{"formula": "Y4Ir2Ga", "sg": "R-3m", "xc": "ML-r2SCAN", "theoretical density [g/cm^3]": 8.26}